Surrogate-model predictions

Q: What does ML-predicted r2SCAN give for diffusion of the Sc$_{C}$-V$_{C}$ complex in 3C-silicon carbide (F$\bar{4}$3m) (3+ charge state)?
A: The migration barrier is 5.53 eV.